C13H10S2O8 (space group P-1)
functional: ML-r²SCAN+rVV10
electron effective mass: 7 m₀

Na2NiBiC4N5 (space group P1)
functional: ML-DFT-r2SCAN
electron effective mass: 1.2 m₀

MnCr3O8 (space group Cmc21)
functional: ML-r²SCAN+U
electron effective mass: 7 m₀

B28H36O2S4Si2 (space group P-1)
functional: ML-r²SCAN+rVV10
electron effective mass: 6 m₀